1. tetragonal Ba2Ni4Au3Sn in P-4m2: ML-r2SCAN lowest plasma frequency 1.95 eV
2. orthorhombic VMnCoIr5 in Pmmm: ML-r2SCAN lowest plasma frequency 2.74 eV
3. rhombohedral Sc2Ti3NbS9 in R-3m: ML-r²SCAN+rVV10 lowest plasma frequency 1.41 eV
4. trigonal In8Pd in P3: ML-r2SCAN lowest plasma frequency 5.99 eV